| formula | symmetry | method | remark | result |
|---|---|---|---|---|
| Ta(110)–SrHfO3(001) (orthorhombic perovskite structure) interface | - | ML-r²SCAN+rVV10 | this method failed a lab check | min(W_sep, 2γ_metal) 2.20 J m⁻² |
| TiPtTeO6 | P-31c | ML-r²SCAN+U | - | specific heat capacity at constant volume cV (T = 298 K) 0.359 kJ/(kg K) |
| Cs2K3Bi5Pb5O15 | P21/m, #11 | ML-r²SCAN+rVV10 | - | energy separation between the two highest valence bands 0.087 eV |
| BaFe2(P2O7)2 | P-1, #2 | ML-r²SCAN+U | - | max. phonon frequency 1261 1/cm |
| MgY4Si3O13 | P63, #173 | ML-DFT-r2SCAN | - | volumetric mass density 4.47 g/cm^3 |
| ScAgO2 (scandium silver oxide) | R-3m, #166 | ML-DFT-r2SCAN | - | net magnetic moment μ 0.000 μB/atom |
| intermetallic Ag2ZnAl | Cm, #8 | ML-DFT-r2SCAN | - | transverse contraction ratio 0.347 |
| intermetallic La4CoCu4Pt12 | Pbam, #55 | ML-DFT-r2SCAN | - | R at λ = 550 nm 56.7 % |
| In8Sn3Ge6N9 | R-3m, #166 | ML-DFT-r2SCAN | - | colour parameter L* 68.1 |
| Ti3NbC2 (titanium niobium carbide) | Imma, #74 | ML-DFT-r2SCAN | - | net magnetic moment μ 0.000 μB/atom |
| Li12CrMoN8 | P42/nmc | ML-DFT-r2SCAN | - | specific heat capacity at constant volume cV (T = 298 K) 1.10 kJ/(kg K) |
| tetragonal Mn2Au(001)/rock-salt NiO(100) | - | ML-r²SCAN+rVV10 | - | shortest interatomic distance across the interface 1.98 Å |
| SeRhSbO6 | P42nm, #102 | ML-r²SCAN+U | - | electron effective mass in the ab plane 0.68 mₑ |
| intermetallic Ba2CuZn6Ga | R-3m, #166 | ML-DFT-r2SCAN | - | LSPR quality factor −ε′/ε″ (λ = 633 nm) 0.31 |
| YBiTe3 | C2/c | ML-DFT-r2SCAN | - | vibrational free energy at 1000 K -555 meV per atom |
| Cs2CaZnCl6 | Fm-3m | ML-r²SCAN+rVV10 shifted to the HSE06 gap | - | α at 589 nm (direct transitions only) 0.0 per μm |